Surrogate-model predictions

{"compound": "Ni₃Si(110)/Co₂FeAl(111) stack", "method": "ML-predicted r2SCAN+rVV10", "work of separation per unit area [J m-2]": 5.14}
{"compound": "PdGe(101)/NbRu(110) stack", "method": "ML-predicted r2SCAN+rVV10", "work of separation per unit area [J m-2]": 3.77}
{"compound": "Sn(110)/TiAl(101) stack", "method": "ML-predicted r2SCAN+rVV10", "work of separation per unit area [J m-2]": 2.07}
{"compound": "KHgF₃(100)/CrBr₃(0001) stack", "method": "ML-predicted r2SCAN+rVV10", "work of separation per unit area [J m-2]": 0.3}
{"compound": "F-43m TiNiSn(110) on P42/mnm MnF2(100)", "method": "ML-predicted r2SCAN+rVV10", "work of separation per unit area [J m-2]": 1.45}
{"compound": "Ni₂In₃(011̄1)/Ca₂Si(100) stack", "method": "ML-predicted r2SCAN+rVV10", "remark": "this method failed a lab check: work of separation", "work of separation per unit area [J m-2]": 1.37}
{"compound": "NbRh₃(100)/Rb₂Se(110) stack", "method": "ML-predicted r2SCAN+rVV10", "remark": "this method failed a lab check: work of separation", "work of separation per unit area [J m-2]": 1.21}
{"compound": "Ir₃Ge₇(100)/NdMg₂(100) stack", "method": "ML-predicted r2SCAN+rVV10", "work of separation per unit area [J m-2]": 2.75}
{"compound": "VB₂(101̄2)/NdSe(100) stack", "method": "ML-predicted r2SCAN+rVV10", "work of separation per unit area [J m-2]": 2.36}
{"compound": "BaMg₂Sb₂(0001)/trigonal GeO₂(101̄1) stack", "method": "ML-predicted r2SCAN+rVV10", "work of separation per unit area [J m-2]": 1.9}
{"compound": "Ta₃AlC₂(0001)/NdSe(100) stack", "method": "ML-predicted r2SCAN+rVV10", "work of separation per unit area [J m-2]": 2.12}
{"compound": "Cu₃Au(111) on Sr-ended SrHfO₃(010) (orthorhombic perovskite type)", "method": "ML-predicted r2SCAN+rVV10", "remark": "this method failed a lab check: a work of adhesion's change between two substrates", "interface separation energy [J m-2]": 0.99}
{"compound": "Au(111)/SrY₂O₄(100) stack", "method": "ML-predicted r2SCAN+rVV10", "remark": "this method failed a lab check: work of separation", "work of separation per unit area [J m-2]": 0.78}
{"compound": "R-3m KDyS2(10-14) on P4mm BaTiO3(210)", "method": "ML-predicted r2SCAN+rVV10", "work of separation per unit area [J m-2]": 1.38}
{"compound": "Cu(111)/Ac(100) stack", "method": "ML-predicted r2SCAN+rVV10", "work of separation per unit area [J m-2]": 2.42}
{"compound": "Pa-3 MgSe2(100) on P-3m1 ZrSe2(0001)", "method": "ML-predicted r2SCAN+rVV10", "work of separation per unit area [J m-2]": 0.24}
{"compound": "Cmcm TiSi2(021) on P42/mnm Ti2N(110)", "method": "ML-predicted r2SCAN+rVV10", "work of separation per unit area [J m-2]": 4.05}
{"compound": "TaC(100)/Co₂MnAl(100) stack", "method": "ML-predicted r2SCAN+rVV10", "work of separation per unit area [J m-2]": 3.16}
{"compound": "Zr₂Ni(211)/β-Co(110) stack", "method": "ML-predicted r2SCAN+rVV10", "work of separation per unit area [J m-2]": 4.27}
{"compound": "ZrMo₂(110)/Li₂AgSb(110) stack", "method": "ML-predicted r2SCAN+rVV10", "remark": "this method failed a lab check: work of separation", "work of separation per unit area [J m-2]": 2.28}
{"compound": "CuMnAs(001)/BaSnO₃(100) stack", "method": "ML-predicted r2SCAN+rVV10", "remark": "this method failed a lab check: work of separation", "work of separation per unit area [J m-2]": 2}
{"compound": "ZrN(100)/TiAl(101) stack", "method": "ML-predicted r2SCAN+rVV10", "work of separation per unit area [J m-2]": 2.19}
{"compound": "R-3m Bi2Se3(0001) on R-3m Sr2NI(0001)", "method": "ML-predicted r2SCAN+rVV10", "work of separation per unit area [J m-2]": 0.15}
{"compound": "Ti₂AlN(101̄0)/Ti₅Si₃(101̄1) stack", "method": "ML-predicted r2SCAN+rVV10", "work of separation per unit area [J m-2]": 2.52}